compound; space group; functional; remark; result
CdPb3F8 (211) surface; Pm-3m; ML-r2SCAN; -; ionization potential (IP) 7.18 eV
In0.625Ga0.375As0.5625P0.4375/GaP on In0.375Ga0.625As(001); -; ML-HSE06 + spin-orbit coupling; this method failed a lab check; valence band discontinuity ΔE_v (positive if higher in the first layer) -0.05 eV
La2CaTe4; I-42d; ML-HSE06; -; estimated band gap 1.84 eV
Ti4ScN5 (010) surface; Immm; ML-r2SCAN; -; surface energy γ 1.46 J m-2
Zn(0001)–Y2O3(110) (bixbyite structure) interface; -; ML-r2SCAN+rVV10; this method failed a lab check; work of separation 1.02 J m-2
Al4Zn4Mg; I4/mmm; ML-r2SCAN; -; plasma frequency 9.59 eV
amorphous Ge36Li38Ta26; -; ML-r2SCAN with HSE06's shift; "a learned potential made the glass; this method failed a lab check"; estimated band gap energy by the Tauc method 2.31 eV
AlIn2GdO6; R3; ML-r2SCAN; -; m_h* 3.6 m0